Estimates, from a fitted model

For each compound: ML-estimated thermal conductivity [W/(m K)]; ML-estimated melting point [K]
Y0.8Ca0.2Cr2Al20 is 16.5 1200
Yb1.94Ce0.06C2.566 is 6.2 1800
Ag3NbS3.9Se0.1 is 0.88 1100
MnSiS3 is 2.89 1200
Mg2Ge0.3Si0.7 is 3.99 1300
Zn0.69Mg0.31Se is 4.21 1600
Co0.02Cr0.98Sb is 14.3 1300
ordered Ba0.5Ca0.5S is 3.93 2200